{"compound": "MgB₇(010)/cubic CdS(100) stack", "method": "ML-r2SCAN+rVV10 with HSE06 band edges", "valence band offset ΔE_v (positive if lower in CdS) [eV]": 1.11}
{"compound": "Ibam Ba2ZnBi2(110) on Fd-3m MgSc2S4(110)", "method": "ML-r2SCAN+rVV10 with HSE06 band edges", "valence band offset ΔE_v (positive if lower in MgSc₂S₄) [eV]": 2.70}